Output of a DFT surrogate for known or invented materials

Task: estimate the ML-r²SCAN+rVV10 result for non-crystalline titanium tellurium oxide (Te/(Ti+Te) = 0.41) (remark: a learned potential made the glass).
Answer: ΔE_f -2.38 eV/atom

Task: estimate the ML-r²SCAN+rVV10 result for non-crystalline lanthanum yttrium aluminum oxide (Y/(La+Y+Al) = 0.39, Al/(La+Y+Al) = 0.11) (remark: a learned potential made the glass).
Answer: ΔE_f -3.70 eV/atom

Task: estimate the ML-r²SCAN+rVV10 result for non-crystalline zirconium silicon oxide (Si/(Zr+Si) = 0.13) (remark: a learned potential made the glass).
Answer: ΔE_f -3.57 eV/atom

Q: What does ML-r²SCAN+rVV10 give for amorphous Ag52In20W19Zn9 oxide (remark: a learned potential made the glass)?
A: The ΔE_f is -1.45 eV/atom.

Task: estimate the ML-DFT-r2SCAN result for a-Co–Y–Ge–B (57 at.% Co, 27 at.% Y, 6 at.% Ge and 10 at.% B) (remark: a learned potential made the glass).
Answer: ΔE_f -0.09 eV/atom

Q: What does ML-DFT-r2SCAN give for amorphous Pd82B11La7 (remark: a learned potential made the glass)?
A: The ΔE_f is -0.37 eV/atom.

Q: What does ML-r²SCAN+rVV10 give for amorphous Ti70Ga21Si9 oxide (remark: a learned potential made the glass)?
A: The ΔE_f is -3.03 eV/atom.

Q: What does ML-r²SCAN+rVV10 give for non-crystalline Ni–Ge–Te–S (6 at.% Ni, 44 at.% Ge, 38 at.% Te and 12 at.% S) (remark: a learned potential made the glass)?
A: The ΔE_f is -0.02 eV/atom.